Machine-learning estimates, not calculations

surrogate r2SCAN+rVV10 gives Pnma GeSe(001) on Immm Rb2PtS2(001) a separation work of 0.36 J/m².
surrogate r2SCAN+rVV10 gives HfMo₂(111) (Fd3̄m) with a FePt(101) (P4/mmm) overlayer a separation work of 4.76 J/m².
surrogate r2SCAN+rVV10 gives TaN(112̄0) (P6̄m2) with a Ta₂N(101̄0) (P3̄1m) overlayer a separation work of 4.49 J/m².
surrogate r2SCAN+rVV10 predicts that ScSb(100) (Fm3̄m) with a TbTe(100) (Fm3̄m) overlayer has a separation work of 1.14 J/m².
surrogate r2SCAN+rVV10 gives Ta(111) (Im3̄m) with a ZrNi₃(0001) (P6₃/mmc) overlayer a separation work of 4.26 J/m².
surrogate r2SCAN+rVV10 gives ZrW₂(100) (Fd3̄m) with a Ru(101̄0) (P6₃/mmc) overlayer a separation work of 5.61 J/m².
surrogate r2SCAN+rVV10 predicts that Sr(111) on top of HfSiO₄(101) (remark: this method failed a lab check: a work of adhesion's change between two substrates) has an ideal work of separation (W_sep) of 1.41 J/m².
surrogate r2SCAN+rVV10 predicts that HfSe₃(001) (P2₁/m) with a CaCN₂(011̄2) (R3̄m) overlayer has a separation work of 0.38 J/m².